Surrogate-model predictions for materials that may not exist.

MgSc8MnSn2O16 in #160 was studied in ML-r2SCAN, where its mean electron effective mass equals 1.23 electron masses. Sr2VInSe3O3 in #2 was studied in ML-r2SCAN, where its mean electron effective mass equals 5.4 electron masses. CuSc2O4 in P-1 was studied in ML-r2SCAN, where its mean electron effective mass equals 6.4 electron masses. TaNbRh2Sn2 in #19 was studied in ML-r2SCAN, where its mean electron effective mass equals 0.51 electron masses. Within ML-HSE06 with spin-orbit coupling where it matters, over all directions, Bi4SnS8 in #160 is found to have a mean electron effective mass of 0.251 electron masses. Within ML-r2SCAN, MgTa2N4 in #63 is found to have a mean electron effective mass of 0.57 electron masses. SeO in P212121 was studied in ML-r2SCAN+rVV10, where its mean electron effective mass equals 1.37 electron masses. MgBePdO4 in Imma was studied in ML-r2SCAN, where its mean electron effective mass equals 0.77 electron masses. Within ML-r2SCAN, RbC3ON3 in #14 is found to have a mean electron effective mass of 10.0 electron masses. GdCrSeO6 in #163 was studied in ML-r2SCAN+U, where its mean electron effective mass equals 1.63 electron masses. Within ML-r2SCAN+rVV10, Rb5CdP3Cl22 in #13 is found to have a mean electron effective mass of 1.48 electron masses. Within ML-r2SCAN+rVV10, InSnO2F in #99 is found to have a mean electron effective mass of 0.44 electron masses.